Li8ZnCd3Ge4O16 (C2/m) by ML-HSE06+D3 => E_f -1.83 eV/atom
Tl6Si3B2C2S8 (C2) by ML-r²SCAN => E_f -0.48 eV/atom